| formula | symmetry | functional | average linear CTE at 300 K (r2SCAN) [ppm/K] |
|---|---|---|---|
| Zr3Ni3Sn4 | I-43d | ML-r²SCAN, quasi-harmonic to first order | 11.4 |